ML-HSE06 + SOC gives ZnO/In0.125Al0.875N on CdO(0001) (remark: this method failed a lab check) a hole barrier from the first layer into the second of 0.28 eV. ML-r2SCAN meta-GGA predicts that Zr4Nb2Ni9As9 (Pnma, orthorhombic) has an energy of formation of -0.73 eV per atom. ML-r2SCAN meta-GGA gives a-Fe82Hf8Ta10 (remark: a learned potential made the glass; the modulus is about 15% above a fully relaxed glass's) a Young's modulus of 141 GPa. ML-r2SCAN+rVV10 predicts that RaSr2PbTe4 (Cmmm, orthorhombic) has a shear modulus of 20.6 GPa.